Estimates for ideal, clean interfaces

ML-predicted r2SCAN+rVV10 gives Co (10-10) (P63/mmc) on top of Li (100) (Im-3m) an ideal work of separation (W_sep) of 2.29 J/m^2.